Approximate values: calculated results with some random noise added.

System: Al-terminated aluminium diboride-structured AlB2 (0001) covered by Sr (111) (remark: this method failed its lab check); functional: approximate r2SCAN+rVV10; work of separation: about 1.6 J/m².
What does approximate r2SCAN+rVV10 give for the work of separation of PdCu3 (111) on top of Cr2AlC (0001)? about 3.94 J/m².
Going by approximate r2SCAN+rVV10, the work of separation for Ru(0001) on Pb-ended PbTiO3(100) (tetragonal perovskite structure) (remark: this method failed a lab check: a work of adhesion's change between two substrates) should be 1.2 J/m².
In the case of niobium monoxide-structured NbO (110) covered by Co (0001) (remark: this method failed its lab check), the work of separation from approximate r2SCAN+rVV10 is 3.55 J/m².
Question: For Fd-3m HfW2(111) on R-3c AlF3(0001) (remark: this method failed a lab check: work of separation), what is the work of separation in approximate r2SCAN+rVV10? Answer: about 1.9 J/m².
In the case of RuO2 (110) on top of MgSe (100) (remark: this method failed a lab check: work of separation), the work of separation from approximate r2SCAN+rVV10 is 1.4 J/m².
In this work, the work of separation for SiO2 (101) [I-42d] on top of YOF (0001) at the approximate r2SCAN+rVV10 level is about 0.79 J/m².
In this work, the work of separation for InAs (110) on top of PbTi3O7 (100) at the approximate r2SCAN+rVV10 level is about 0.61 J/m².
